According to ML-r2SCAN with HSE06's shift, amorphous Zn0.95In0.05Ox (remark: a learned potential made the glass; this method failed a lab check) has a predicted Tauc gap of 2.06 eV.
At the ML-r2SCAN with HSE06's shift level, amorphous In0.49Sn0.27Si0.24O1.755 (remark: a learned potential made the glass; this method failed a lab check) shows a predicted Tauc gap of 2.78 eV.
According to ML-r2SCAN with HSE06's shift, amorphous Sb50Te35Se15 (remark: a learned potential made the glass; this method failed a lab check) has a predicted Tauc gap of 0.57 eV.
According to ML-r2SCAN with HSE06's shift, amorphous Si0.62Sc0.28Nb0.1O1.91 (remark: a learned potential made the glass; this method failed a lab check) has a predicted Tauc gap of 5.01 eV.